Surrogate-model predictions

ML-estimated HSE06 gives a La(Hf)-In(Hf) pair in m-HfO2 a pair binding energy (isolated defects minus complex) for (In(Hf)–La(Hf))[0] formed from In(Hf)[0] + La(Hf)[0] of 1.25 eV.